Crystal; Space group; Case; Functional; Surface energy γ [J/m^2]
AlNbZr; #38; (211) slab; ML-r²SCAN; 2.04